Machine-learning estimates, not calculations

baddeleyite-type HfO₂, nitrogen-vacancy pair (N_O–V_O) | ML-predicted hybrid DFT (HSE06) (remark: shallow levels aren't counted) | charge-state transition level (+4/+1) referenced to the VBM 1.31 eV
sapphire (Al₂O₃), carbon-tin pair (C_O–Sn_Al) | estimated hybrid DFT (HSE06) (remark: shallow levels aren't counted) | charge-state transition level (-1/-3) under the CBM 0.97 eV
4H-SiC, fluorine-copper pair (F_C–Cuᵢ) | ML-hybrid DFT (HSE06) (remark: shallow levels aren't counted) | charge-state transition level (+1/0) referenced to the VBM 2.08 eV